Lu₃In₅O₁₂ (No. 148)
functional: ML-HSE06
estimated least direct gap: 3.6 eV

Fe₂Co₇Cu₃Ir₃O₂₆ (No. 2)
functional: ML-r2SCAN+U+rVV10
width of hyperbolic range: 0.00 eV

Ba₂NiAuB (No. 123)
functional: ML-r²SCAN
width of hyperbolic range: 0.00 eV

BaV13 (Fm-3c)
functional: ML-r²SCAN
interband ε2 (0.75 eV): 62

NaAgAu₂Ti₂O₆ (No. 2), at T = 300 K
functional: ML-r²SCAN
median free path (heat carriers): 18 nm

HfAlZn₂ (No. 63)
functional: ML-r²SCAN
elastic constant (C44): 80 GPa

C₈H₁₄I₂N₂ (No. 64)
functional: ML-r2SCAN+rVV10 shifted to the HSE06 gap
estimated onset above band gap: 0.07 eV

InTeF (No. 12)
functional: ML-GW (G₀W₀@r2SCAN)
estimated least direct gap with spin-orbit coupling: 2.3 eV

LaCoInO₅(101̄4) slab (No. 148), from the bulk band edges
functional: ML-r2SCAN+U
electron affinity: 4.9 eV

EuPdSb (F-43m)
functional: ML-r²SCAN
zero point energy: 19 meV/atom

Zr₄Al₇CuNi₆Rh₃ (No. 129)
functional: ML-r²SCAN
absorption of a small sphere in water (400 to 700 nm): 15 μm²/μm³

Hf₂Ni₄ZnAl (No. 164)
functional: ML-r²SCAN
formation energy with spin-orbit coupling: -0.5 eV/atom

Ta₄W₃ (No. 8)
functional: ML-r²SCAN
highest plasma frequency: 6.8 eV

ordered CeSb₀.₈As₀.₂ (No. 139)
functional: ML-r2SCAN+rVV10
interband ε2 (5 eV): 9

Al2InCo3B3Rh6 (Amm2)
functional: ML-r²SCAN
elastic constant (C66): 97 GPa

CoGaAl2 (P42/mnm)
functional: ML-r²SCAN
cohesive energy: 3.9 eV/atom

ZnInPS (Pbcn)
functional: ML-r2SCAN+rVV10
estimated least direct gap: 1.4 eV

CsCa₅AlP₂F₈ (No. 2), at T = 300 K
functional: ML-r²SCAN
frequency below which heat is carried (90%): 216 cm-1

Ca(LiO)₂(PO₄)₂ (No. 43), at T = 300 K
functional: ML-r2SCAN+U
lattice thermal conductivity in 100 nm grains: 1.4 W/(m K)

CsMg2Br5 (Immm)
functional: ML-r2SCAN+rVV10 shifted to the HSE06 gap
estimated onset above band gap: 0.23 eV

Ir₂ZnB₂ (No. 139)
functional: ML-r²SCAN
interband ε2 (2 eV): 15

HfVInMo₃S₁₀ (No. 2)
functional: ML-r2SCAN shifted to the HSE06 gap
efficiency of an ideal solar cell 0.5 μm thick by direct absorption: 28 %

Sr3Y2UN6 (C2/m)
functional: ML-r²SCAN
distance to the next conduction band: 0.3 eV

CsLaHP₃O₁₀ (No. 13)
functional: ML-r²SCAN
distance to the next conduction band: 0.0 eV